crystal; space group; system; method; result
RbSrAsSe4; P21/m; -; ML-r2SCAN + spin-orbit coupling; valence spin splitting 0.0 meV
ordered Pr3Si4.5Ge1.5N11; P4bm; -; ML-r2SCAN; vibrational free energy (600 K) 0 meV/atom
SrLiBS3; P-1; for T = 300 K; ML-r2SCAN+rVV10; lattice thermal conductivity (c) 1.1 W/(m K)
BNb3O9; P2_1/m; -; ML-HSE06; predicted band gap with spin-orbit coupling 4.0 eV
PtSrTeO6; P312; -; ML-r2SCAN; hole Frohlich coupling 5
HfAgKSeS2; P2_1/m; for T = 300 K; ML-r2SCAN; median lifetime (heat carriers) 11 ps
RuTaSi2; Immm; -; ML-r2SCAN; formation energy with spin-orbit coupling -0.5 eV/atom
SnMn2Mg2O8; C2/m; (100) slab; ML-r2SCAN+U; filled surface states above valence top 0.29 eV
MnY2GeO6; P-1; -; ML-r2SCAN+U; magnon bandwidth 4 meV
MgSc2S4; Pnma; at 300 K; ML-r2SCAN; lattice thermal conductivity (c) 4 W/(m K)
Sc2Ir2ZnAl3; Cm; -; ML-r2SCAN; rms Fermi velocity 4.4 ×10⁵ m/s
AuPd4W; C2/m; -; ML-r2SCAN; predicted band gap with spin-orbit coupling 0.0 eV
C6H14O; C2/m; -; ML-r2SCAN+rVV10 shifted to the HSE06 gap; onset of direct absorption at 10 per μm 8.3 eV
SnZn2Pt6; C2/m; -; ML-r2SCAN; interband ε2 (3 eV) 11
Cu5PdSc6; Immm; -; ML-r2SCAN; magnetisation 0.04 T
MgCaSiO5; Amm2; -; ML-r2SCAN+U; Young's modulus 110 GPa